Surrogate-model predictions

interface between Ca(001) and molybdenum disilicide-structured MoSi2(101) | ML-predicted r2SCAN+rVV10 (remark: this method has passed no lab check, and failed one on pairs that react) | ideal work of separation 2.23 J m⁻²
orthorhombic ZrSi(001)/triclinic HfZrO4(101) [baddeleyite (-101)] junction | ML-predicted r2SCAN+rVV10 (remark: this method failed a lab check: work of separation) | ideal work of separation 1.84 J m⁻²
tetragonal TaMoN(001)/orthorhombic FeAl3Si2(100) junction | ML-predicted r2SCAN+rVV10 | ideal work of separation 1.54 J m⁻²
cubic FeRh(100)/orthorhombic V2MoO8(010) junction | ML-predicted r2SCAN+rVV10 (remark: this method failed a lab check: work of separation) | ideal work of separation 3.68 J m⁻²
D03 LaMg3(111)/orthorhombic IrGe(101) junction | ML-predicted r2SCAN+rVV10 | ideal work of separation 3.03 J m⁻²
orthorhombic Pd3Te2(110)/body-centered tetragonal In(110) junction | ML-predicted r2SCAN+rVV10 | ideal work of separation 1.71 J m⁻²
P4/mmm MnPt(110) on Pm-3m HoRh(100) | ML-predicted r2SCAN+rVV10 | ideal work of separation 3.9 J m⁻²
cubic ZnAl2O4(110)/orthorhombic CaZrO3(100) junction | ML-predicted r2SCAN+rVV10 | ideal work of separation 2.99 J m⁻²